Surrogate-model predictions for real and hypothetical materials.

Within ML-DFT-r2SCAN, Mg2CdTeO6 (R3) is found to have a highest phonon frequency ω_max of 737 cm^-1.
Within ML-r²SCAN+U, Ni2MnO4 (Cmmm) is found to have a highest phonon frequency ω_max of 680 cm^-1.
BaPt2Si2 (I4/mmm) was studied in ML-DFT-r2SCAN, where its highest phonon frequency ω_max equals 362 cm^-1.
Ca2 Mn1 O6 Ti1 (Fm3̄m) was studied in ML-r²SCAN+U, where its highest phonon frequency ω_max equals 878 cm^-1.
Within ML-r²SCAN+rVV10, NaCaSnON (P63mc) is found to have a highest phonon frequency ω_max of 648 cm^-1.
Within ML-DFT-r2SCAN, CeAs (Fm-3m) is found to have a highest phonon frequency ω_max of 184 cm^-1.
Within ML-r²SCAN+rVV10, N1 P3 Zn6 (R3̄) is found to have a highest phonon frequency ω_max of 537 cm^-1.
Within ML-DFT-r2SCAN, Gd2 Ir1 O6 (P2₁2₁2₁) is found to have a highest phonon frequency ω_max of 761 cm^-1.
Within ML-DFT-r2SCAN, Li2NbSbO6 (R3) is found to have a highest phonon frequency ω_max of 866 cm^-1.
P1 S1 Y1 (Pnma) was studied in ML-DFT-r2SCAN, where its highest phonon frequency ω_max equals 426 cm^-1.
O3 Pr1 Zn1 (Pbcm) was studied in ML-DFT-r2SCAN, where its highest phonon frequency ω_max equals 671 cm^-1.
Within ML-DFT-r2SCAN, N25 Si9 Ti6 Y5 (P3̄1c) is found to have a highest phonon frequency ω_max of 1070 cm^-1.
Ge2 Li2 O5 U1 (C2/m) was studied in ML-DFT-r2SCAN, where its highest phonon frequency ω_max equals 757 cm^-1.
Within ML-DFT-r2SCAN, α-Cu₂As₂O₇ is found to have a highest phonon frequency ω_max of 971 cm^-1.
Within ML-DFT-r2SCAN, Ca2 Mo1 O5 (C2) is found to have a highest phonon frequency ω_max of 896 cm^-1.
Bi1 La1 Zn1 (F4̄3m) was studied in ML-r²SCAN+rVV10, where its highest phonon frequency ω_max equals 150 cm^-1.
Within ML-DFT-r2SCAN, O4 Ra3 Sn1 (Pmn2₁) is found to have a highest phonon frequency ω_max of 564 cm^-1.
Mg14Zn2Ga17Re7Ge5 (I4/mmm) was studied in ML-DFT-r2SCAN, where its highest phonon frequency ω_max equals 328 cm^-1.
Within ML-DFT-r2SCAN, U2Mo3Si4 (P-3m1) is found to have a highest phonon frequency ω_max of 402 cm^-1.
La2O3 (R-3c) was studied in ML-DFT-r2SCAN, where its highest phonon frequency ω_max equals 540 cm^-1.
Within ML-r²SCAN+U, Bi4 Mn4 Ni4 O18 Pd1 (Cm) is found to have a highest phonon frequency ω_max of 694 cm^-1.
Within ML-r²SCAN+rVV10, Ag2 O2 Si1 Sr1 Te2 (C2) is found to have a highest phonon frequency ω_max of 905 cm^-1.
Cs1 K1 Li4 Sb2 (Pmm2) was studied in ML-r²SCAN+rVV10, where its highest phonon frequency ω_max equals 413 cm^-1.
Within ML-r²SCAN+U+rVV10, Br3 In1 Rb1 (P6₃/mmc) is found to have a highest phonon frequency ω_max of 214 cm^-1.